# ML estimates for possibly hypothetical materials (not simulated directly)

With ML-r2SCAN+rVV10, we obtain for a Ba$_2$Au$_4$BiSb$_3$(001) slab in P$\bar{4}$m2 a surface energy of 0.7 J/m2.

With ML-r²SCAN, we obtain for a MgTi$_2$NbN$_4$(021) slab in Cmmm a surface energy of 1.4 J/m2.

With ML-r²SCAN, we obtain for the (113) surface of HfPdSi2 in P4/nmm a surface energy of 1.6 J/m2.

Calculations on the (210) surface of MgInS(BS3) in Pnma with ML-r2SCAN+rVV10 yield a surface energy of 0.5 J/m2.

With ML-r²SCAN, we obtain for a PdSbAs(210) slab in P2$_1$3 a surface energy of 0.9 J/m2.

Calculations on an AgCa$_2$GaTe$_4$(20$\bar{1}$) slab in P$\bar{1}$ with ML-r2SCAN+rVV10 yield a surface energy of 0.4 J/m2.

With ML-r2SCAN+rVV10, we obtain for a Lu$_5$Ga$_3$(0001) slab in P6$_3$/mcm a surface energy of 1.4 J/m2.

With ML-r2SCAN+rVV10, we obtain for a BaAuBi(11$\bar{2}$0) slab in P$\bar{6}$m2 a surface energy of 0.7 J/m2.

With ML-r²SCAN, we obtain for a CsSr$_4$YAs$_4$(010) slab in Pmn2$_1$ a surface energy of 0.4 J/m2.

Calculations on a Rb$_3$Au$_3$In(20$\bar{1}$) slab in C2/m with ML-r²SCAN yield a surface energy of 0.2 J/m2.

Calculations on the (11-20) surface of Ge3Se2S in P3m1 with ML-r2SCAN+rVV10 yield a surface energy of 0.5 J/m2.

Calculations on the (100) face of Cu$_2$(ScO$_3$)(OH) in Pna2$_1$ with ML-r2SCAN+rVV10 yield a surface energy of 1.1 J/m2.

Calculations on an AuTi$_6$N$_3$(10$\bar{1}$) slab in P2$_1$/m with ML-r²SCAN yield a surface energy of 1.9 J/m2.

Calculations on an Y$_3$Zn$_2$Ga$_3$(041) slab in Cmcm with ML-r²SCAN yield a surface energy of 1.2 J/m2.

With ML-r2SCAN+U+rVV10, we obtain for the (100) surface of InPaO4 in C2/c a surface energy of 1.3 J/m2.

With ML-r²SCAN, we obtain for a Rb$_4$AuC$_4$(312) slab in I4/m a surface energy of 0.2 J/m2.

Calculations on a Pt$_2$SbP$_7$F$_{24}$(11$\bar{2}$0) slab in R3m with ML-r2SCAN+rVV10 yield a surface energy of 0.1 J/m2.

Calculations on an Ag$_2$OF(001) slab in Pmma with ML-r²SCAN yield a surface energy of 0.4 J/m2.

Calculations on a Sr$_2$Sb$_2$Te$_3$(10$\bar{1}$4) slab in R$\bar{3}$m with ML-r2SCAN+rVV10 yield a surface energy of 0.4 J/m2.

With ML-r2SCAN+rVV10, we obtain for the (100) surface of V3P2W4O14 in Pm-3m a surface energy of 1.2 J/m2.

Calculations on a Co$_4$Ni(130) slab in Cmmm with ML-r²SCAN yield a surface energy of 2.5 J/m2.

Calculations on the (100) surface of Mo17TcS36 in Amm2 with ML-r²SCAN yield a surface energy of 0.1 J/m2.

Calculations on a Na$_3$MnSe$_3$(12$\bar{1}$) slab in P$\bar{1}$ with ML-r2SCAN+rVV10 yield a surface energy of 0.4 J/m2.

With ML-r²SCAN, we obtain for a CdGa$_3$As$_3$Se(120) slab in Pmn2$_1$ a surface energy of 0.5 J/m2.

With ML-r²SCAN, we obtain for a CoFe$_6$Si(210) slab in Pm$\bar{3}$ a surface energy of 2.3 J/m2.

With ML-r²SCAN, we obtain for the (010) surface of SnIrI5 in C2/m a surface energy of 0.1 J/m2.

Calculations on a TlCo$_2$S$_2$(001) slab in I4/mmm with ML-PBEsol yield a surface energy of 0.3 J/m2.

Calculations on an InPd$_2$Se$_4$(010) slab in Cmm2 with ML-r²SCAN yield a surface energy of 0.3 J/m2.

Calculations on a Tl$_5$H$_3$Ir$_6$Pd$_9$Cl$_2$(100) slab in Pm$\bar{3}$m with ML-r²SCAN yield a surface energy of 0.7 J/m2.

With ML-r²SCAN, we obtain for a GdNiGe(10$\bar{2}$) slab in Pc a surface energy of 1.3 J/m2.

Calculations on a TlLaGa$_4$I$_8$(110) slab in I$\bar{4}$ with ML-r2SCAN+rVV10 yield a surface energy of 0.2 J/m2.

With ML-r2SCAN+rVV10, we obtain for a Fe$_9$Te$_8$(113) slab in P4mm a surface energy of 0.4 J/m2.